Calculated results with some random noise added

We ran approximate HSE06 on Mg_Al in corundum (Al₂O₃) and found that its transition level above valence band (+1/0) is 0.42 eV.